A fitted model's guesses for possibly hypothetical materials.

1. Y3Nb2Al9 in Immm: ML-DFT (r2SCAN) R(650 nm) 53.5 %
2. rhombohedral Sr-La-Mg-Ni compound SrLaMg2Ni8 in R3m, No. 160: ML-DFT (r2SCAN) DOS at EF 0.70 per eV per atom
3. triclinic Tl4ZnIn2Hg2Se6S6 in P-1, No. 2: ML-DFT (r2SCAN) transverse sound velocity 1.34 km/s
4. Zr6BiAs2S3 in C2/m: ML-r2SCAN+rVV10 optical dielectric constant (real part, 633 nm) -1.3
5. monoclinic Li4CdGe2S7 in Cc, No. 9: ML-r2SCAN shifted to the HSE06 gap RI (long-wavelength limit) 2.13
6. AlAg2O4F5 in P4/m: ML-DFT (r2SCAN) E_coh 3.74 eV per atom
7. Ca4Nb4Zn4GaRu5 in P4/mmm: ML-DFT (r2SCAN) Poisson's ratio (μ) 0.296
8. orthorhombic YSc2IO8 in Cmmm, No. 65: ML-DFT (r2SCAN) m*h,∥c 2.88 m₀
9. orthorhombic Al-Y-Ir compound Al5YIr6 in Cmmm, No. 65: ML-DFT (r2SCAN) optical dielectric constant (real part, 633 nm) 0.7
10. rhombohedral thallium rubidium iridium bromide Tl2RbIrBr6 in R-3, No. 148: ML-r2SCAN+rVV10 electron effective mass in the ab plane 1.26 m₀
11. F-terminated diamond(110) contacted by Au5Sn: ML-r2SCAN with HSE06 band edges (remark: this method failed a lab check) ΦBp 4.41 eV
12. trigonal strontium calcium silver arsenide Sr2CaAg3As3 in P-3, No. 147: ML-r2SCAN+rVV10 largest frequency gap in the phonon band structure 0 cm⁻¹
13. rhombohedral Au-Cu-Ir compound Au4Cu2Ir in R-3m, No. 166: ML-DFT (r2SCAN) (remark: probably metallic, and in good metals electrons carry most of the heat) minimum lattice thermal conductivity 0.591 W/m-K
14. tetragonal La-Pd-In compound La2PdIn2 in I4_1/amd, No. 141: ML-DFT (r2SCAN) resistivity–mean free path product (ρλ) 27.1 ×10⁻¹⁶ Ω m²
15. monoclinic Pd-Pt-Cu compound Pd2Pt2Cu in P2_1, No. 4: ML-DFT (r2SCAN) ρλ along the worst axis 13.0 ×10⁻¹⁶ Ω m²
16. C9H8ClCoN3O3 in Cc: ML-r2SCAN+rVV10 universal anisotropy 3.2